Estimates from a network trained on simulations for real and hypothetical materials.

Crystal; Space group; System; Method; Remark; Defect formation energy at mid-gap [eV]
SnGe2Pb3S8; #62; S-on-Pb antisite defect (S_Pb), optimal growth conditions for forming the defect; ML-r²SCAN with HSE06 band edges; further charges may be stable; 1.39